Learned estimates of DFT results for known or invented materials

We ran ML-HSE06 on C7H6GaNO3 [P21/c] and found that its predicted band gap is 4.63 eV.
When La2MgHfO6 [P2_1/c] is calculated with ML-r2SCAN, the electronic permittivity is 4.34.
We ran ML-r²SCAN with HSE06 band edges on Zn on P's site in Cd2SnGeP4 [I-4] (in the growth that favours it most) (remark: further charges may be stable) and found that its formation energy with Fermi level in mid gap is 1.90 eV.
We ran ML-r²SCAN, quasi-harmonic to first order on Ca15Zn5Ni16 [C222_1] and found that its mean linear thermal expansion at 300 K by r2SCAN is 14.7 10⁻⁶/K.
We ran ML-PBEsol on Tb2Ir2Eu [C2/c] and found that its shear modulus is 28.2 GPa.
When the RuZn3–Si(111) interface, with Cl segregation is calculated with ML-r²SCAN with HSE06 band edges (remark: this method failed a lab check), the electron barrier is 0.51 eV.
When Al3Sc(111) on TiO2(110) (rutile structure) is calculated with ML-r²SCAN+rVV10 with HSE06 band edges, the electron barrier is 0.29 eV.
We ran ML-r2SCAN on TaCu5Au4 [P4/mmm] and found that its bulk modulus is 165 GPa.
When amorphous Sn37Ge10Se25Te28 is calculated with ML-r2SCAN (remark: a learned potential made the glass), the static dielectric constant is 36.5.
When O vacancy hopping in Ti2O5 [C2/c] (ion charge: -2, path: the easiest) is calculated with ML-r²SCAN on a learned potential's paths, the migration barrier is 0.97 eV.
We ran ML-r2SCAN on the (131) surface of Sr2Ni10H [Cmmm] and found that its surface energy is 1.48 J/m2.
When the (11-21) surface plane of PtPdSi [P-62m] is calculated with ML-r2SCAN, the adsorption energy of H by r2SCAN is -0.68 eV.
We ran ML-r2SCAN on TiPt2 [Cmcm] and found that its predicted band gap is 0.00 eV.
We ran ML-HSE06 on the (112) surface plane of CsNa2BN2 [I4/mmm] (from the bulk band edges) and found that its ionization energy is 2.61 eV.
When P31c Ge3N4(10-10) on P4/nmm BaZrN2(001) is calculated with ML-r²SCAN+rVV10 with HSE06 band edges, the valence offset (film less substrate) is -1.30 eV.
We ran ML-r²SCAN+rVV10 with HSE06 band edges on Fe_Mg in B3 MgTe (optimal growth conditions for forming the defect) (remark: further charges may be stable) and found that its formation energy with Fermi level in mid gap is 0.63 eV.
When V_Se[0] in Ga4Se3Te [P6_3mc] (Se-rich chemical potentials) is calculated with ML-r²SCAN+rVV10, the defect formation energy is 3.03 eV.
When the (103) surface plane of SrY2NiS5 [I4/mcm] (from the bulk band edges) is calculated with ML-r2SCAN, the ionization energy is 5.17 eV.
We ran ML-r2SCAN on the interchange of one B atom and one Be atom in Mg2BeB5 [R-3m] (charge: 0) and found that its energy to exchange two nearby atoms is 1.29 eV.
When H_i in Bi2Mo3O12 [P2_1/c] is calculated with an ML model of the study of a defect (r²SCAN, against HSE06's band edges) (remark: further charges may be stable), the defect's formation energy in mid-gap, under the growth that favours it is -0.13 eV.
We ran ML-r²SCAN+U on LaAlTeO6 [C2/c] and found that its mean electron mass is 0.74 m_e.
We ran ML-PBEsol on CuPdTe2 [P-3m1] and found that its phonon-limited resistivity at 300 K is 17.9 μΩ cm.
When B7H8N3 [P-1] is calculated with ML-r²SCAN+rVV10, the hole mass is 5.8 m_e.
We ran ML-r²SCAN with HSE06 band edges on the Hf2Au–4H-SiC(000-1) interface (remark: this method failed a lab check) and found that its electron barrier is 1.06 eV.